- amorphous As–P–S (22 at.% As, 27 at.% P and 51 at.% S): ML-r²SCAN (remark: a learned potential made the glass) low-frequency dielectric constant 8.7
- amorphous zinc magnesium titanium tantalum oxide (Mg/(Zn+Mg+Ti+Ta) = 0.06, Ti/(Zn+Mg+Ti+Ta) = 0.04, Ta/(Zn+Mg+Ti+Ta) = 0.04): ML-r²SCAN (remark: a learned potential made the glass) low-frequency dielectric constant 13.4
- amorphous Se48Al37Ge15 oxynitride with 31% N: ML-r²SCAN (remark: a learned potential made the glass) low-frequency dielectric constant 9.4
- amorphous GeYSiZrON (21.5 at.% Ge, 10.8 at.% Y, 3.3 at.% Si, 1.5 at.% Zr, 50.9 at.% O and 11.9 at.% N): ML-r²SCAN (remark: a learned potential made the glass) low-frequency dielectric constant 12.4
- amorphous gallium silicon tantalum oxide (Si/(Ga+Si+Ta) = 0.21, Ta/(Ga+Si+Ta) = 0.17): ML-r²SCAN (remark: a learned potential made the glass) low-frequency dielectric constant 9.8
- amorphous hafnium silicon zirconium oxide (Hf₀.₆₉Si₀.₁₉Zr₀.₁₂O₂): ML-r²SCAN (remark: a learned potential made the glass) low-frequency dielectric constant 15.9
- amorphous Zr–H (77 at.% Zr and 23 at.% H, density 2.191 g/cm³): ML-r²SCAN (remark: a learned potential made the glass) low-frequency dielectric constant 16.6
- amorphous Ti37Nb24Pb20Ta19 oxide: ML-r²SCAN (remark: a learned potential made the glass) low-frequency dielectric constant 25.6
- amorphous tantalum niobium tin oxide (Nb/(Ta+Nb+Sn) = 0.3, Sn/(Ta+Nb+Sn) = 0.28): ML-r²SCAN (remark: a learned potential made the glass) low-frequency dielectric constant 17.6
- amorphous Si–B–O (42 at.% Si, 42 at.% B and 16 at.% O, density 1.916 g/cm³): ML-r²SCAN (remark: a learned potential made the glass) low-frequency dielectric constant 13.2
- amorphous titanium bismuth oxide (Bi/(Ti+Bi) = 0.11): ML-r²SCAN (remark: a learned potential made the glass) low-frequency dielectric constant 33.2
- amorphous GaSe (atomic ratio Ga:Se = 10:90): ML-r²SCAN (remark: a learned potential made the glass) low-frequency dielectric constant 9.6
- amorphous hafnium tantalum aluminum oxide (Ta/(Hf+Ta+Al) = 0.35, Al/(Hf+Ta+Al) = 0.22): ML-r²SCAN (remark: a learned potential made the glass) low-frequency dielectric constant 16.4
- amorphous Si81N19 at 1.892 g/cm³: ML-r²SCAN (remark: a learned potential made the glass) low-frequency dielectric constant 12.8
- amorphous Ti31As13Se56: ML-r²SCAN (remark: a learned potential made the glass) low-frequency dielectric constant 20.6
- amorphous Al–Si–O–H (13 at.% Al, 43 at.% Si, 5 at.% O and 39 at.% H, density 2.209 g/cm³): ML-r²SCAN (remark: a learned potential made the glass) low-frequency dielectric constant 11.3
- amorphous Ba–Te–Se (28 at.% Ba, 29 at.% Te and 43 at.% Se): ML-r²SCAN (remark: a learned potential made the glass) low-frequency dielectric constant 20.5
- amorphous calcium lutetium oxide (Lu/(Ca+Lu) = 0.44): ML-r²SCAN (remark: a learned potential made the glass) low-frequency dielectric constant 14.2
- amorphous Al58Nb42 oxide: ML-r²SCAN (remark: a learned potential made the glass) low-frequency dielectric constant 13.9
- amorphous Sn41Zn36In14Ga9 oxide: ML-r²SCAN (remark: a learned potential made the glass) low-frequency dielectric constant 14.6
- amorphous Si59Fe26P15 oxynitride with 16% N: ML-r²SCAN (remark: a learned potential made the glass) low-frequency dielectric constant 6.00
- amorphous tantalum boron phosphorus oxide (B/(Ta+B+P) = 0.34, P/(Ta+B+P) = 0.07): ML-r²SCAN (remark: a learned potential made the glass) low-frequency dielectric constant 12.0
- amorphous Ge–Te–Se (31 at.% Ge, 30 at.% Te and 39 at.% Se): ML-r²SCAN (remark: a learned potential made the glass) low-frequency dielectric constant 14.2
- amorphous Hf34Al28P23Ta15 oxide: ML-r²SCAN (remark: a learned potential made the glass) low-frequency dielectric constant 10.5
- amorphous silicon barium oxide (Ba/(Si+Ba) = 0.24): ML-r²SCAN (remark: a learned potential made the glass) low-frequency dielectric constant 6.93
- amorphous hafnium lutetium lanthanum oxide (Lu/(Hf+Lu+La) = 0.22, La/(Hf+Lu+La) = 0.2): ML-r²SCAN (remark: a learned potential made the glass) low-frequency dielectric constant 19.3
- amorphous Si39Zr28Na25Sc8 oxide: ML-r²SCAN (remark: a learned potential made the glass) low-frequency dielectric constant 9.9
- amorphous Zr47Sn43B10 oxide: ML-r²SCAN (remark: a learned potential made the glass) low-frequency dielectric constant 17.2
- amorphous germanium titanium tungsten oxide (Ti/(Ge+Ti+W) = 0.34, W/(Ge+Ti+W) = 0.15): ML-r²SCAN (remark: a learned potential made the glass) low-frequency dielectric constant 9.8
- amorphous zinc gallium tellurium silicon oxide (Ga/(Zn+Ga+Te+Si) = 0.18, Te/(Zn+Ga+Te+Si) = 0.08, Si/(Zn+Ga+Te+Si) = 0.07): ML-r²SCAN (remark: a learned potential made the glass) low-frequency dielectric constant 12.1
- amorphous HfSiON (23.6 at.% Hf, 11.6 at.% Si, 53.8 at.% O and 11 at.% N): ML-r²SCAN (remark: a learned potential made the glass) low-frequency dielectric constant 14.4
- amorphous Si86Zr14 oxynitride with 26% N: ML-r²SCAN (remark: a learned potential made the glass) low-frequency dielectric constant 6.46